Every entry in this file is a machine-learned estimate of what the listed functional would return, not a calculated or measured result. Some random noise has been added.

According to ML-estimated HSE06, the neutral-state binding energy for the Se-on-As substitution as a nearest neighbour of a single Cr atom replacing Ga in zinc-blende GaAs equals 0.3 eV.
The short answer is that the ML-estimated HSE06 binding energy (drop in energy from two distant neutral defects to one neutral pair) for a defect pair in monolayer MoTe2 with Si occupying one Mo site next to N at a site normally held by Mo is 1.1 eV.
Estimated binding energy for the nearest-neighbour configuration of the Mo monovacancy and As occupying one Mo site in monolayer MoSe2 (remark: all defects neutral) (ML-estimated HSE06): 1.2 eV.
The ML-estimated HSE06 result for the pair binding energy of Zr at a site normally held by Ga immediately neighbouring H substituting for As in zinc-blende GaAs (remark: all defects neutral) is about 1.7 eV.
Applied to substitutional Br on the O site and the N_O substitutional defect on neighbouring sites in SnO2 (P42/mnm), ML-estimated HSE06 gives the binding energy (separated minus paired, all defects neutral) as 2.3 eV.
This section concerns an extra B atom between lattice sites paired with the F_O substitutional defect at nearest-neighbour distance in hexagonal La2O3 (remark: all defects neutral), whose pair binding energy in ML-estimated HSE06 is 0.67 eV.
In this work, the defect-pair binding energy for the 1NN complex of vanadium substituting for Si with a single Ta atom replacing N in orthorhombic Si2N2O (remark: all defects neutral) at the ML-estimated HSE06 level is 1.2 eV.
At the ML-estimated HSE06 level, the defect-defect binding energy for a vacant W site as a nearest neighbour of F substituting for S in monolayer WS2 (remark: all defects neutral) is about 2.3 eV.
The short answer is that the ML-estimated HSE06 association energy (energy released on pairing, with all species neutral) for the Sb-on-As substitution with the F interstitial as its nearest neighbour in GaAs is 0.7 eV.
The entry for a single vanadium interstitial and Zn at an interstitial site side by side in hafnon, HfSiO4 records the ML-estimated HSE06 neutral-pair binding energy (positive when the pair is more stable than its separate neutral parts) as -0.1 eV.
Here the complex binding energy (sum of the two neutral formation energies minus that of the neutral pair) for the Au_i defect with Ta on the Si sublattice as its nearest neighbour in zircon, ZrSiO4 is given by ML-estimated HSE06 as 3.4 eV.
In ML-estimated HSE06, the neutral complex binding energy associated with interstitial Ti in the first coordination shell of Se substituting for O in rutile TiO2 is 0.1 eV.
The ML-estimated HSE06 prediction for the pair binding energy of Bi at a site normally held by Se with the W adatom as its nearest neighbour in monolayer WSe2 (remark: all defects neutral) is 0.92 eV.
Within the ML-estimated HSE06 approximation, the binding energy (separated minus paired, all defects neutral) for Mo at an interstitial site directly beside the Li_i defect in Al2O3 (C2/m) takes the value about 0.2 eV.
We consider Se at a site normally held by Mo and the Mg-on-Te substitution on neighbouring sites in monolayer MoTe2, for which the ML-estimated HSE06 association energy (energy released on pairing, with all species neutral) is 1.9 eV.
ML-estimated HSE06 puts the defect-pair binding energy for the first-neighbour pair formed by the Sc interstitial and one Se atom in place of a host O atom in rutile SnO2 (remark: all defects neutral) at 0.53 eV.
Property: pair stabilization energy (energy saved by combining two neutral defects into a neutral complex); system: an extra Ag atom between lattice sites and the Ti_i defect on neighbouring sites in ZnS; ML-estimated HSE06 value: 0.79 eV.
At the ML-estimated HSE06 level, the defect-pair binding energy (all species neutral, positive for attraction) for the Au_i defect as a nearest neighbour of the W-on-Zn substitution in InGaZnO4 (P2/m) is 1.25 eV.
